Estimates, from a fitted model

# ML-estimated Debye temperature Θ_D [K]; ML-estimated formation enthalpy per atom [eV per atom]; ML-estimated modulus of rigidity [GPa]
ZrAs1.4Se0.46S0.04 350 -1.1 62
SrMg2As2 350 -1.1 38.0
Ti2BO 730 -1.9 137
MgPPd5 300 -0.60 58
GdOs2B2 330 -0.45 86
LiCu3Nb4O12 420 -2.3 47.7
LaAl2B2 540 -0.47 82
Na3Sr2PN4 420 -0.74 40.2
NdNi2Si2C 440 -0.61 80
Ba0.42Ni4Sb2.1Sn9.9 260 -0.26 40.5
AlNdZn 310 -0.49 42.6
Co0.95V0.05 450 0.00 79
Ca2Si0.92Ge0.08 360 -0.57 23.6
Al0.8Co6.32W0.528Re0.352 440 -0.09 96
SiW (Pnma, #62) 480 -0.25 148
Be3Fe6HgO13 520 -1.9 68